# Neural-network predictions for materials that may not exist

formula; space group; case; functional; energy to exchange two nearby atoms [eV]
Ca3 O7 Sn2; No. 36; pair of Ca_Sn and Sn_Ca antisite defects, charge: 0; ML-r2SCAN meta-GGA; 2.07
Al1 Rh1 Th1; No. 189; pair of Al_Th and Th_Al antisite defects, charge: 0; ML-r2SCAN meta-GGA; 2.21